Q: What does ML-HSE06 give for KLaS2 (R-3m)?
A: The predicted band gap is 3.48 eV.